Values estimated by a neural network for real and hypothetical materials (not simulated directly).

* Y16Nb15SiO48 (P-1), (102) surface: ML-r2SCAN surface energy γ 1.39 J/m^2